## cubic YPt3(100)/α-BaCu2S2(001)
ML-r2SCAN+rVV10 with HSE06 band edges results
remark: this method failed a lab check
p-type barrier height: 0.65 eV